Estimated by a model fitted to DFT

{"formula": "monoclinic HfO2", "sg": "P21/c", "case": "substitutional As on the O sublattice paired with F on the O site", "xc": "surrogate HSE06", "binding energy (positive if they attract) (As_O(-1) + F_O(-1) → As_O–F_O(-2)) [eV]": 0.83}
{"formula": "wurtzite GaN", "case": "Li on Ga's site next to Se on N's site", "xc": "ML-HSE06", "binding energy of the pair in charge state +1 [eV]": 1.33}
{"formula": "rutile SnO2", "case": "La_Sn-Co_i complex", "xc": "ML-HSE06", "neutral-state association energy [eV]": 2.87}
{"formula": "4H-SiC", "case": "Si on the C sublattice and one Cr atom in an interstitial position on neighbouring sites", "xc": "estimated HSE06", "fixed-charge binding energy for Si_C(+1) + Cr_i(+2) → Si_C–Cr_i(+3) [eV]": 0.96}
{"formula": "2H-MoS2", "case": "defect pair of a C dopant on a S site and a vanadium interstitial", "xc": "ML-estimated HSE", "binding energy (positive if they attract) (between neutral defects) [eV]": 2.81}
{"formula": "zinc-blende SiGe", "case": "Na at an interstitial site with an extra Co atom between lattice sites as its nearest neighbour, an ordered alloy", "xc": "ML-HSE06", "defect-pair binding energy for Co_i(+1) + Na_i(+1) → Co_i–Na_i(+2) [eV]": -0.17}
{"formula": "α-quartz SiO2", "case": "arsenic at a silicon site next to interstitial beryllium", "xc": "ML-estimated HSE06", "stabilization energy of the pair in As_Si(-1) + Be_i(+2) → As_Si–Be_i(+1) [eV]": 4.23}
{"formula": "cubic Y2O3", "case": "C_Y-Zr_Y pair", "xc": "ML-predicted HSE06", "binding energy for C_Y(+1) + Zr_Y(+1) → C_Y–Zr_Y(+2) [eV]": 0.42}
{"formula": "α-Al2O3", "case": "interstitial Na atom as a nearest neighbour of an extra Cu atom between lattice sites", "xc": "ML-predicted HSE06", "binding energy (positive if they attract) (Cu_i(+1) + Na_i(+1) → Cu_i–Na_i(+2)) [eV]": -0.14}
{"formula": "rhombohedral LaAlO3", "sg": "R-3c", "case": "Cl-on-O substitution in the first coordination shell of the F_O substitutional defect", "xc": "estimated HSE06", "neutral-state association energy [eV]": 0.14}
{"formula": "cubic InP", "sg": "F-43m", "case": "I_P substitution next to a N_P substitution", "xc": "ML-HSE06", "Fermi-level-dependent binding energy at the valence band's top [eV]": 0.11}
{"formula": "β-Ga2O3", "case": "Ca on Ga's site next to interstitial N", "xc": "ML-predicted HSE06", "binding energy for E_F pinned at the host's own trapped hole's level [eV]": 0.63}
{"formula": "wurtzite ZnO", "case": "substitutional N on the O sublattice paired with interstitial K", "xc": "estimated HSE06", "neutral binding energy [eV]": 1.82}
{"formula": "wurtzite AlN", "case": "Ti-on-Al substitution and the Ga-on-N substitution on neighbouring sites", "xc": "ML-predicted HSE06", "charge-neutral pair binding energy [eV]": 1.68}
{"formula": "ceria (CeO2)", "sg": "Fm-3m", "case": "Ti occupying one Ce site immediately neighbouring an extra K atom between lattice sites", "xc": "ML-predicted HSE06", "stabilization energy of the pair in Ti_Ce(-1) + K_i(+1) → Ti_Ce–K_i(0) [eV]": 0.72}
{"formula": "zinc-blende AlAs", "case": "Si replacing an Al atom next to a Mn_i interstitial", "xc": "estimated HSE06", "energy gain upon Si_Al(+1) + Mn_i(+2) → Si_Al–Mn_i(+3) [eV]": -0.78}
{"formula": "zinc-blende ZnTe", "case": "complex of substitutional hafnium on the zinc sublattice and the zinc vacancy", "xc": "ML-estimated HSE06", "reaction energy gain for Hf_Zn(0) + v_Zn(-2) → Hf_Zn–v_Zn(-2) [eV]": 0.26}
{"formula": "rutile GeO2", "case": "Na substituting for Ge paired with Zn occupying one Ge site at nearest-neighbour distance", "xc": "estimated HSE06", "Fermi-level-dependent binding energy at the valence band's top [eV]": 1.25}
{"formula": "diamond-cubic Ge", "sg": "Fd-3m", "case": "one Li atom in an interstitial position directly beside an interstitial Fe atom", "xc": "ML-predicted HSE06", "binding energy (positive if they attract) (Fe_i(+1) + Li_i(+1) → Fe_i–Li_i(+2)) [eV]": -0.11}
{"formula": "monoclinic ZrO2", "case": "complex of a beryllium atom at an interstitial site and interstitial cobalt", "xc": "estimated HSE06", "association energy for Be_i(0) + Co_i(0) → Be_i–Co_i(0) [eV]": 0.45}
{"formula": "InGaZnO4", "sg": "P2/m", "case": "Ag_Zn-Lu_Zn complex, an ordered alloy", "xc": "ML-HSE06", "binding energy for all-neutral constituents [eV]": 2.47}
{"formula": "Si-I", "case": "Pd_Si-Cl_i pair", "xc": "ML-estimated HSE06", "binding energy for Pd_Si(0) + Cl_i(+1) → Pd_Si–Cl_i(+1) [eV]": 0.98}
{"formula": "sinoite (Si2N2O)", "case": "interstitial Si with O substituting for N as its nearest neighbour", "xc": "ML-estimated HSE06", "binding energy (Fermi level at the valence band's top) [eV]": -1.92}
{"formula": "A-type La2O3", "case": "complex of strontium replacing a lanthanum atom and tantalum substituting for lanthanum", "xc": "ML-estimated HSE06", "pair binding energy (Sr_La(-1) + Ta_La(0) → Sr_La–Ta_La(-1)) [eV]": 0.21}
{"formula": "2H-WS2", "sg": "P63/mmc", "case": "Zn on the W sublattice next to Te substituting for S", "xc": "surrogate HSE06", "reaction energy gain for Te_S(0) + Zn_W(-1) → Te_S–Zn_W(-1) [eV]": 0.48}
{"formula": "alpha-BeO", "case": "extra, interstitial Cu atom beside a Cr interstitial", "xc": "ML-estimated HSE06", "pair binding energy (Cr_i(-2) + Cu_i(-1) → Cr_i–Cu_i(-3)) [eV]": 0.46}
{"formula": "zinc-blende GaAs", "sg": "F-43m", "case": "S at a site normally held by As as a nearest neighbour of C on the Ga sublattice", "xc": "ML-predicted HSE06", "binding energy at E_F = mid-gap [eV]": -0.11}
{"formula": "HfZrO4", "sg": "Pc", "case": "nearest-neighbour pair of a vacancy on the Zr sublattice and a single Hf vacancy, an ordered alloy", "xc": "surrogate HSE06", "fixed-charge binding energy (q = -3) [eV]": 1.23}
{"formula": "zinc-blende GaP", "case": "interstitial Co next to interstitial H", "xc": "ML-predicted HSE06", "reaction energy gain for Co_i(+1) + H_i(-1) → Co_i–H_i(0) [eV]": 1.15}
{"formula": "C", "sg": "Fd-3m", "case": "interstitial Fe directly beside an empty C lattice site", "xc": "ML-predicted HSE06", "binding energy of the -2 complex [eV]": 7.31}
{"formula": "zircon, ZrSiO4", "case": "La on Zr's site next to Li on Si's site", "xc": "ML-estimated HSE06", "binding energy (positive if they attract) (La_Zr(-1) + Li_Si(+1) → La_Zr–Li_Si(0)) [eV]": 0.94}
{"formula": "BN", "sg": "F-43m", "case": "Re on B's site next to Sr on B's site", "xc": "surrogate HSE06", "energy gain upon Re_B(+2) + Sr_B(0) → Re_B–Sr_B(+2) [eV]": 0.84}